## Al5Sb3Se3 in No. 25, Se on the Al site
ML-DD-RSH-CAM results
remark: further charges may be stable
charge-state transition level (+1/0) referenced to the VBM: 0.47 eV

## Tm6WO12 in No. 148, interstitial O
ML-hybrid DFT (HSE06) results
remark: further charges may be stable; 4f levels left out
charge-state transition level (+1/0) referenced to the VBM: 0.95 eV

## AgAlSe2 in No. 122, Sr-on-Ag substitution
ML-r2SCAN with HSE06 band edges results
remark: further charges may be stable
charge-state transition level (+1/0) referenced to the VBM: 2.30 eV

## tetragonal Zn2TiO4, In-on-Zn substitution
ML-hybrid DFT (HSE06) results
remark: further charges may be stable
charge-state transition level (+1/0) referenced to the VBM: 3.68 eV